ML-DFT-r2SCAN predicts that monoclinic K3IrF6 (P21/c) has a predicted minimum vertical band gap in the presence of SOC of 2.89 eV.
ML-r²SCAN+rVV10 gives Pt3Sn(111) on top of scheelite-type calcium molybdate (001) (remark: this method failed a lab check) an adhesion energy Wad (capped at twice the metal's surface energy) of 0.55 J/m².
ML-DFT-r2SCAN gives Y3Sc3AgTe2 (P-62m) a reflectivity at 450 nm of 38.7 %.
ML-DFT-r2SCAN predicts that TaVMoIr (F-43m) has a C12 of 174 GPa.
ML-DFT-r2SCAN gives triclinic Ag3Ga4 (P-1) a largest principal value of ωp of 7.17 eV.
ML-DFT-r2SCAN gives rhombohedral Li2LuIO6 (R3) a c-axis electron effective mass of 0.68 m_e.
ML-r²SCAN + spin-orbit coupling gives trigonal TlMgAsCl6 (P312) a SOC-corrected r2SCAN band gap of 3.04 eV.
ML-r²SCAN+rVV10 gives Ge31P18Si8Te43 glass (remark: a learned potential made the glass) an average coordination number Z of 3.0.
ML-DFT-r2SCAN predicts that Y3Al2 (P42/mnm) has a B/G of 1.50.
ML-DFT-r2SCAN predicts that hexagonal Ni3Co (P-6m2) has an imaginary part of the interband dielectric function at 0.5 eV of 66.
ML-r²SCAN+rVV10 predicts that tetragonal MgRhBi2 (P4/nmm) has a worst-axis ρ0λ of 39.3 ×10⁻¹⁶ Ω m².
ML-r²SCAN+rVV10 predicts that lead telluride (110) [Fm-3m]/platinum(II) sulfide (112) [P42/mmc] has a shortest film–substrate distance of 2.64 Å.